Properties predicted by machine learning for real and hypothetical materials.

[ML-r²SCAN+rVV10 with HSE06 band edges] interface between scandium trialuminide (111) and Zr-ended strontium zirconate (010) (orthorhombic perovskite structure): Schottky barrier height for electrons = 1.37 eV
[ML-r²SCAN+rVV10 with HSE06 band edges] interface between ruthenium(0001) and SrO-ended strontium titanate (001) (cubic perovskite structure): Schottky barrier height for electrons = 1.31 eV
[ML-r²SCAN+rVV10 with HSE06 band edges] interface between strontium(001) and aluminum fluoride (011̄2) (rhombohedral trifluoride structure): Schottky barrier height for electrons = 1.81 eV
[ML-r²SCAN+rVV10 with HSE06 band edges] interface between gold(111) and scandium oxide (110) (bixbyite structure): Schottky barrier height for electrons = 3.21 eV
[ML-r²SCAN+rVV10 with HSE06 band edges] Ru(0001) on ThO2(111) (fluorite structure): Schottky barrier height for electrons = 2.50 eV
[ML-r²SCAN+rVV10 with HSE06 band edges] In(101) on BaO(110) (rock salt structure): Schottky barrier height for electrons = 0.39 eV
[ML-r²SCAN+rVV10 with HSE06 band edges] interface between tin(100) and carbon(110) (diamond structure): Schottky barrier height for electrons = 4.15 eV
[ML-r²SCAN+rVV10 with HSE06 band edges] Zr(0001) on ZrSiO4(101) (zircon structure): Schottky barrier height for electrons = 1.87 eV